These calculated values have been blurred a little, so none is exact

## monoclinic HfO2, first-neighbour pair formed by an interstitial H atom and the Al-on-Hf substitution
approximate HSE06 results
binding energy of the complex formed via Al_Hf(-1) + H_i(-1) → Al_Hf–H_i(-2): -0.09 eV

## α-Al2O3, 1NN complex of substitutional Ge on the Al site with an extra H atom between lattice sites
approximate HSE06 results
complex binding energy for total charge +2: -0.45 eV